Li2SnGeS4 in Cm, neutral Ge vacancy (VGe), Ge-rich regime by ML-r2SCAN+rVV10 -> ΔE_f 2.94 eV
Y5Ge2S in I4/mcm, neutral Y vacancy (VY), Y-rich regime by ML-r²SCAN -> ΔE_f 1.05 eV
Lu2NiRh in F4132, neutral Lu vacancy (VLu), Lu-rich regime by ML-r²SCAN -> ΔE_f 3.07 eV
YAgTe2 in Amm2, neutral Te vacancy (VTe), Te-rich regime by ML-r2SCAN+rVV10 -> ΔE_f 1.95 eV
Mg6Pd2Ag in Immm, neutral Pd vacancy (VPd), Pd-rich regime by ML-r²SCAN -> ΔE_f 1.84 eV
Zr2Al in I4/mcm, neutral Al vacancy (VAl), Al-rich regime by ML-r²SCAN -> ΔE_f 2.74 eV
Ti2PbN in P63/mmc, neutral N vacancy (VN), N-rich regime by ML-r²SCAN -> ΔE_f 3.96 eV
MgSc2Se4 in Fd-3m, neutral Sc vacancy, Sc-rich by ML-r²SCAN -> ΔE_f 8.22 eV
GST124 (GeSb2Te4) in R-3m, neutral Te vacancy (VTe), Te-rich regime by ML-HSE06+D3 -> ΔE_f 1.64 eV
RaSrHfSnO6 in F-43m, neutral O vacancy (VO), O-rich regime by ML-r²SCAN -> ΔE_f 5.24 eV
LaPdIn in P-62m, neutral La vacancy, La-rich by ML-r²SCAN -> ΔE_f 3.23 eV
Hf12TiAl4Mo2Rh3 in Cm, neutral Rh vacancy, Rh-rich by ML-r²SCAN -> ΔE_f 3.30 eV
RuAl4 in Cm, neutral Ru vacancy (VRu), Ru-rich regime by ML-r²SCAN -> ΔE_f 3.32 eV
SrTaSe3 in Pnma, neutral Se vacancy (VSe), Se-rich regime by ML-r²SCAN -> ΔE_f 2.93 eV
MgZnHg2Te4S in P-1, neutral Te vacancy (VTe), Te-rich regime by ML-r2SCAN+rVV10 -> ΔE_f 0.93 eV
TbRu2CP in Cmcm, neutral C vacancy (VC), C-rich regime by ML-r²SCAN -> ΔE_f 1.22 eV
C14H8Br2 in C2, neutral H vacancy (VH), H-rich regime by ML-r2SCAN+rVV10 -> ΔE_f 1.82 eV
RbBa2Sr2SiS4 in P-4, neutral S vacancy (VS), S-rich regime by ML-r²SCAN -> ΔE_f 5.04 eV
FeCo3Ge in P21, neutral Co vacancy (VCo), Co-rich regime by ML-r²SCAN -> ΔE_f 0.72 eV
K3Pb2NpTe6 in C2/m, neutral Pb vacancy, Pb-rich by ML-r2SCAN+rVV10 -> ΔE_f 2.57 eV
copper(I) thiocyanate (CuSCN) in R3m, neutral S vacancy (VS), S-rich regime by ML-r²SCAN -> ΔE_f 1.55 eV
Na3Sn2 in R-3m, neutral Na vacancy (VNa), Na-rich regime by ML-r2SCAN+rVV10 -> ΔE_f 0.83 eV
HfSn3S8O16 in R-3m, neutral O vacancy (VO), O-rich regime by ML-r²SCAN -> ΔE_f 2.97 eV
Sr3PdGa10S20 in C2/m, neutral Sr vacancy, Sr-rich by ML-r²SCAN -> ΔE_f 6.94 eV
Hf3TaGe4 in R-3m, neutral Ge vacancy (VGe), Ge-rich regime by ML-r²SCAN -> ΔE_f 1.48 eV
germanium nitride (Ge3N4) in P63/m, neutral N vacancy (VN), N-rich regime by ML-r²SCAN -> ΔE_f 3.04 eV
C10H14O4 in C2, neutral O vacancy (VO), O-rich regime by ML-r²SCAN -> ΔE_f 2.88 eV
LaCuGa6 in P4/mmm, neutral Ga vacancy (VGa), Ga-rich regime by ML-r²SCAN -> ΔE_f 0.63 eV
KBa7Sn12O36(O2) in P1, neutral O vacancy, O-rich by ML-r²SCAN -> ΔE_f -0.36 eV
Ca2Ru3O8 in C2/m, neutral Ru vacancy, Ru-rich by ML-r²SCAN -> ΔE_f 2.80 eV
BiMnPaO6 in P312, neutral Mn vacancy, Mn-rich by ML-r2SCAN+U -> ΔE_f 9.15 eV
lutetium orthovanadate (LuVO4) in I41/amd, neutral O vacancy (Vac_{O}), O-rich regime by ML-r²SCAN -> ΔE_f 5.75 eV